Estimates for ideal, clean interfaces

formula	method	separation work [J m-2]
tetragonal LaOF(101)/rhombohedral RbLuSe2(0001)	ML-estimated r²SCAN+rVV10	0.25